Surrogate-model predictions

crystal  theory  remark  work per unit area to separate the interface into two free surfaces [J/m2]
P4/nmm ZrSiSe(001) on top of P4₂/mnm SnO₂(100)  estimated r2SCAN+rVV10  this method failed a lab check: work of separation  0.31
Fm-3m ScS(100) on top of Cmcm CrB(111)  estimated r2SCAN+rVV10  -  2
Pm-3m VIr₃(110) on top of Pnma Ca₂GeO₄(010)  estimated r2SCAN+rVV10  this method failed a lab check: work of separation  1.73
Pnma Ir2Si(010) on Fm-3m Ni(100)  estimated r2SCAN+rVV10  -  4.54
Pnma PdGe(111) on Im-3m Nb(110)  estimated r2SCAN+rVV10  -  3.84
Fm-3m Rh(110) on top of P6₃mc Ru₇B₃(11-20)  estimated r2SCAN+rVV10  -  5.02
I4/mcm Co₂B(110) on top of P6₃/mmc AuSn(10-11)  estimated r2SCAN+rVV10  -  3.8
Fd-3m HfW2(111) on R-3c GaF3(0001)  estimated r2SCAN+rVV10  this method failed a lab check: work of separation  3.09
I4/mmm In(001) on top of Pnma GeSe(100)  estimated r2SCAN+rVV10  this method failed a lab check: work of separation  0.51
Im-3m Nb(111) on top of P-3m1 PtTe₂(0001)  estimated r2SCAN+rVV10  -  2.36
P6₃/mmc Os(0001) on top of Fm-3m Au(110)  estimated r2SCAN+rVV10  -  3.25
R-3m Ca₂Pt₃O₈(0001) on top of P-3m1 HfS₂(0001)  estimated r2SCAN+rVV10  -  0.55